# Properties predicted by machine learning (not first-principles results)

## hexagonal Ba3N (space group P63/mcm), neutral Ba vacancy defect (Vac_Ba), Ba-rich
ML-r²SCAN+rVV10 results
formation energy: 1.14 eV

## non-crystalline Ga0.49Hf0.39Mg0.12O1.635
ML-r²SCAN with HSE06's shift results
remark: a learned potential made the glass; this method failed a lab check
estimated Tauc gap: 4.66 eV

## orthorhombic Ba4Zn3O7 (space group Cmc21)
ML-HSE06 results
estimated band gap Eg: 3.53 eV

## trigonal AgScS2 (space group P3m1), N substitutional on S (N_S)
ML-HSE06 results
remark: further charges may be stable
acceptor ionization energy (0/-): 0.09 eV

## cubic Cs2KInH6 (space group Fm-3m)
ML-r²SCAN results
remark: without LO-TO splitting
ω_max(Γ): 1414 cm^-1

## rhombohedral Ca3GeSe2O2 (space group R-3m)
ML-G0W0 with spin-orbit coupling results
estimated band gap Eg: 2.69 eV

## MgF2(100) (rutile structure)/Co(0001) interface
ML-r²SCAN+rVV10 results
remark: this method failed a lab check
interface separation energy: 0.39 J/m2

## triclinic TaNb8MoO26 (space group P-1)
ML-r²SCAN results
electron effective mass m*: 2.14 m0

## GdGaO3(100)/BiInO3(100)
ML-r²SCAN+rVV10 with HSE06 band edges results
remark: 4f levels left out
valence band offset Ev(GdGaO3) − Ev(BiInO3): -1.00 eV

## ZrC/6H-SiC(0001) stack
ML-r²SCAN with HSE06 band edges results
remark: this method failed a lab check
electron barrier height: 1.52 eV

## non-crystalline Ge0.4Sb0.33Te0.27
ML-r²SCAN+rVV10 results
remark: a learned potential made the glass
energy of formation ΔEf: 0.11 eV atom⁻¹

## orthorhombic Cs3AgCu2Te2S (space group Cmcm), Ge substitutional on Cu (Ge_Cu)
an ML model of the study of a defect (r²SCAN, against HSE06's band edges) results
remark: further charges may be stable
defect formation energy at mid-gap under the most favorable growth conditions: 1.48 eV

## orthorhombic K3VTeS3 (space group Cmc21), at 300 K
ML-r²SCAN results
phonon thermal conductivity of the isotopically pure crystal: 0.44 W m⁻¹ K⁻¹

## (110)-oriented cubic Rh2TiZn surface (space group Fm-3m)
ML-r²SCAN results
r²SCAN ΔE_ads(H): -0.84 eV

## Ag3AuO2 (space group R-3m)
ML-r²SCAN results
high-frequency dielectric constant: 6.86

## 1L-PtS2 in contact with Ni(111)
ML-r²SCAN+rVV10 results
unrelaxed W_sep: 1.77 J/m2

## YMgSn (space group P63/mmc), (21-30) surface
ML-PBEsol results
γ_surf: 1.00 J/m2

## (31-2)-oriented monoclinic C10H12N8O4 surface (space group C2/m)
ML-r²SCAN results
valence band maximum below the vacuum level: 6.05 eV

## cubic VFe3Ge8 (space group I-43d)
ML-r²SCAN results
bulk modulus: 102 GPa

## monoclinic Ba2Pt6GeSi (space group Cm)
ML-r²SCAN results
estimated band gap Eg: 0.00 eV

## CaNb2O6(100)/Si(100)
ML-r²SCAN+rVV10 with HSE06 band edges results
valence band offset Ev(CaNb2O6) − Ev(Si): -3.17 eV

## monolayer α-In2Se3 (octahedral In down) on ZrSiS
ML-r²SCAN+rVV10 with HSE06 band edges results
remark: this method failed a lab check
electron barrier height: -0.18 eV

## (11-1)-oriented monoclinic BaCa3Ni4(SO4)8 surface (space group C2)
ML-r²SCAN results
γ_surf: 0.55 J/m2

## Ga (space group Im-3m), dilute Ag solute
ML-r²SCAN results
solution energy relative to the elemental solute: 0.28 eV

## junction between Al0.625Ga0.375P0.375Sb0.625 and Zn0.25Mg0.75S on a (110) GaAs substrate
ML-HSE06+SOC results
remark: this method failed a lab check
conduction band offset Ec(Zn0.25Mg0.75S) − Ec(Al0.625Ga0.375P0.375Sb0.625): 0.35 eV

## cubic RbFeF3 (space group Pm-3m)
ML-r²SCAN+U+rVV10 results
remark: without LO-TO splitting
ω_max(Γ): 391 cm^-1

## cubic Cs3AuO (caesium auride oxide) (space group Pm-3m), (100) slab, from the bulk band edges
ML-r²SCAN+rVV10 results
valence band maximum below the vacuum level: 2.33 eV

## orthorhombic SrNiScSe3 (space group Cmcm)
ML-r²SCAN results
bulk modulus: 56 GPa

## orthorhombic CdCo2PtBr4Cl6 (space group C2221)
ML-r²SCAN+U results
mh*: 4.9 m0

## monoclinic InAl2P3 (space group Cc), H at an interstitial site (H_i)
an ML model of the study of a defect (r²SCAN, against HSE06's band edges) results
remark: further charges may be stable
defect formation energy at mid-gap under the most favorable growth conditions: 1.91 eV

## TiPt3/H-terminated diamond(111) stack
ML-r²SCAN with HSE06 band edges results
remark: this method failed a lab check
electron barrier height: 4.74 eV

## tetragonal UV2PdO9 (space group P4/m), Va_Pd migration, ion charge: 2, path: the easiest
ML-HSE06 on a learned potential's paths results
migration energy barrier: 2.08 eV